crystal & symmetry & case & functional & remark & result \\
\hline
CaPd$_2$Si$_2$ & I4/mmm, no. 139 & - & ML-DFT-r2SCAN & - & formation enthalpy -0.82 eV per atom \\
amorphous Ge–Sb–P (45 at.% Ge, 22 at.% Sb and 33 at.% P) & - & - & ML-r²SCAN+rVV10 & a learned potential made the glass & formation energy E$_f$ 0.12 eV per atom \\
Zn$_8$Ga$_2$O$_{11}$ & P-3m1, no. 164 & Zn_Ga + Ga_Zn antisite pair, charge: 0 & ML-DFT-r2SCAN & - & formation energy of a close antisite pair 0.24 eV \\
La$_2$PtGe$_3$ & Fmmm, no. 69 & - & ML-DFT-r2SCAN & - & predicted E$_{gap}$ 0.00 eV \\
K$_3$Ta$_2$Ag$_3$Se$_8$ & R3m, no. 160 & - & ML-DFT-HSE06 & - & predicted E$_{gap}$ 2.78 eV \\
In0.6875Al0.3125As0.6875Sb0.3125/In0.375Ga0.625As on InAs(001) & - & - & ML-HSE06 + SOC & this method failed a lab check & conduction-band edge of the second layer above that of the first layer -0.42 eV \\
Pt$_5$Ga$_3$ deposited on H-terminated diamond(111) & - & - & ML-r²SCAN with HSE06 band edges & this method failed a lab check & electron Schottky barrier 4.75 eV \\
amorphous Ge–Te–S (56 at.% Ge, 33 at.% Te and 11 at.% S) & - & - & ML-r²SCAN+D3 & a learned potential made the glass & predicted bandgap without tail states 1.09 eV \\